* Fe$_{12}$CrAl$_4$Mn$_3$Si$_8$ (No. 123), (100) facet: ML-DFT (r2SCAN) r²SCAN adsorption energy of H -0.79 eV
* In$_2$Al$_3$As$_2$P$_3$ (No. 44), missing P atom (v$_\text{P}$), in the growth limit that most favours this defect: ML-r²SCAN with HSE06 band edges (remark: further charges may be stable) ΔH$_f$ (E$_F$ = E$_{VBM}$ + E$_g$/2) 2.40 eV
* CdHg$_2$MgTe$_4$ (No. 121), N replacing Te (N$_\text{Te}$), in the growth limit that most favours this defect: ML-r²SCAN+rVV10 with HSE06 band edges (remark: further charges may be stable) ΔH$_f$ (E$_F$ = E$_{VBM}$ + E$_g$/2) 3.49 eV
* LaAl$_x$Y$_{1-x}$O$_3$ (x = 0.25)–SrSnO$_3$ heterointerface on a (001) Ba$_{0.5}$Pb$_{0.5}$TiO$_3$ substrate: an ML model of a dielectric-dependent hybrid+SOC (remark: this method failed a lab check) conduction band offset (SrSnO$_3$ relative to LaAl$_{0.25}$Y$_{0.75}$O$_3$) -3.03 eV
* Zn$_3$CaS$_4$ (No. 156): ML-r²SCAN and r²SCAN+rVV10 static dielectric constant ε$_0$ 8.9
* Pm-3m LaPd3(110) on R-3c InF3(01-12): ML-r²SCAN+rVV10 (remark: this method failed a lab check) work of separation 1.70 J/m²
* InF3 (R-3c), F vacancy: ML-r²SCAN with HSE06 band edges (remark: further charges may be stable) ε(0/−1) − E$_v$ 5.41 eV
* Cr$_4$Mn$_6$Si$_6$Ge (No. 193): ML-DFT (r2SCAN) Drude plasma energy ħΩ_p 2.02 eV